# A fitted model's guesses for materials that may not exist

We ran ML-DFT-r2SCAN on AuRhRu$_2$Sc$_4$ in Pmmm, orthorhombic and found that its resistivity times mean free path along worst axis is 17.9 ×10⁻¹⁶ Ω m². We ran ML-DFT-r2SCAN on Ba5Sr2Ca4N7 in P4/mmm and found that its resistivity times mean free path along worst axis is 367 ×10⁻¹⁶ Ω m². When Be$_4$HfRu$_{10}$Zn$_5$ in P4/m, tetragonal is calculated with ML-DFT-r2SCAN, the resistivity times mean free path along worst axis is 13.7 ×10⁻¹⁶ Ω m². We ran ML-DFT-r2SCAN on Mg3Mn2CoB6 in R-3m and found that its resistivity times mean free path along worst axis is 74 ×10⁻¹⁶ Ω m². We ran ML-DFT-r2SCAN on AgCu$_2$O$_4$Si in Pmm2, orthorhombic and found that its resistivity times mean free path along worst axis is 288 ×10⁻¹⁶ Ω m². We ran ML-DFT-r2SCAN on Ca2Cu4AgGa3 in P-4m2 and found that its resistivity times mean free path along worst axis is 18.3 ×10⁻¹⁶ Ω m². We ran ML-DFT-r2SCAN on Ga$_2$MgSr$_8$ in C2/m, monoclinic and found that its resistivity times mean free path along worst axis is 79 ×10⁻¹⁶ Ω m². When GaMn$_2$Pt$_5$ in Cmmm, orthorhombic is calculated with ML-DFT-r2SCAN, the resistivity times mean free path along worst axis is 21.6 ×10⁻¹⁶ Ω m². We ran ML-DFT-r2SCAN on RhTi6S4 in Cmcm and found that its resistivity times mean free path along worst axis is 34.8 ×10⁻¹⁶ Ω m². We ran ML-DFT-r2SCAN on Au$_2$Ir$_8$Pt in C2/m, monoclinic and found that its resistivity times mean free path along worst axis is 12.0 ×10⁻¹⁶ Ω m². We ran ML-DFT-r2SCAN on Co$_2$Ge$_3$La$_2$Se$_3$ in C2/m, monoclinic and found that its resistivity times mean free path along worst axis is 166 ×10⁻¹⁶ Ω m². We ran ML-DFT-r2SCAN on Au$_3$Ge$_2$Rb in Pnma, orthorhombic and found that its resistivity times mean free path along worst axis is 67 ×10⁻¹⁶ Ω m². We ran ML-DFT-r2SCAN on Ni$_2$VY$_5$Zn$_2$ in P3m1, trigonal and found that its resistivity times mean free path along worst axis is 53 ×10⁻¹⁶ Ω m². We ran ML-DFT-r2SCAN on Fe$_3$Ir$_9$Ni$_2$Pt$_2$Sn$_6$ in P222, orthorhombic and found that its resistivity times mean free path along worst axis is 42.7 ×10⁻¹⁶ Ω m². When CaGe$_2$Ru$_2$ in Fddd, orthorhombic is calculated with ML-DFT-r2SCAN, the resistivity times mean free path along worst axis is 128 ×10⁻¹⁶ Ω m². We ran ML-DFT-r2SCAN on CaGaPt$_4$Sn$_2$ in R$\bar{3}$m, rhombohedral and found that its resistivity times mean free path along worst axis is 30.8 ×10⁻¹⁶ Ω m². We ran ML-DFT-r2SCAN on CuLaSiTa in Cmcm, orthorhombic and found that its resistivity times mean free path along worst axis is 35.8 ×10⁻¹⁶ Ω m². When AgFe$_5$P in P4/mmm, tetragonal is calculated with ML-DFT-r2SCAN, the resistivity times mean free path along worst axis is 17.0 ×10⁻¹⁶ Ω m². We ran ML-DFT-r2SCAN on AuCoFe$_9$In in P4/mmm, tetragonal and found that its resistivity times mean free path along worst axis is 14.4 ×10⁻¹⁶ Ω m². When Ba6ZnGa5 in Immm is calculated with ML-DFT-r2SCAN, the resistivity times mean free path along worst axis is 26.9 ×10⁻¹⁶ Ω m². We ran ML-DFT-r2SCAN on Ga$_3$ZnZr$_3$ in Cmcm, orthorhombic and found that its resistivity times mean free path along worst axis is 28.8 ×10⁻¹⁶ Ω m². When AlCr$_2$Ga$_7$HfV$_4$ in P3m1, trigonal is calculated with ML-DFT-r2SCAN, the resistivity times mean free path along worst axis is 75 ×10⁻¹⁶ Ω m². We ran ML-DFT-r2SCAN on Fe$_2$Pd$_7$Sc$_2$ in P$\bar{1}$, triclinic and found that its resistivity times mean free path along worst axis is 22.5 ×10⁻¹⁶ Ω m². When AuS$_3$Zr in Cmcm, orthorhombic is calculated with ML-DFT-r2SCAN, the resistivity times mean free path along worst axis is 141 ×10⁻¹⁶ Ω m².